# Predictions of a model fitted to DFT

| Compound | Symmetry | Theory | Bulk modulus [GPa] |
|---|---|---|---|
| tetragonal Ti₂ScNiPt₂Al₂ | P4̄m2, #115 | ML-r2SCAN | 167 |